{"formula": "InxAl1−xAs (x = 0.1875)–In0.125Ga0.875As0.6875P0.3125 heterointerface on InP(001)", "xc": "ML-HSE06 + SOC", "remark": "this method failed a lab check", "electron barrier from the first layer into the second [eV]": -0.47}
{"formula": "AlAs0.25P0.3125Sb0.4375–Al0.5Ga0.5As0.4375Sb0.5625 heterointerface on InP(001)", "xc": "ML-HSE06 + SOC", "remark": "this method failed a lab check", "electron barrier from the first layer into the second [eV]": 0.37}